Crystal	Method	Remark	Electron barrier from the first layer into the second [eV]
interface of PbHfO₃ with BiScO₃, pseudomorphic on SrTiO₃(001)	an ML model of a dielectric-dependent hybrid + SOC	this method failed a lab check	0.48
interface of β-(AlₓGa₁₋ₓ)₂O₃ (x = 0.625) with β-Al₀.₅In₀.₂₅Ga₁.₂₅O₃, pseudomorphic on β-Al₀.₇₅Ga₁.₂₅O₃(−201)	an ML model of a dielectric-dependent hybrid + SOC	this method failed a lab check	-0.84
interface of BaₓSr₁₋ₓZrO₃ (x = 0.5) with LaₓY₁₋ₓLuO₃ (x = 0.5), pseudomorphic on SrHf₀.₇₅Ti₀.₂₅O₃(001)	an ML model of a dielectric-dependent hybrid + SOC	this method failed a lab check	1.93
PbZr0.25Ti0.75O3/SrGeO3 on K0.5Ag0.5Ta0.75Sb0.25O3(001)	an ML model of a dielectric-dependent hybrid + SOC	this method failed a lab check	-1.31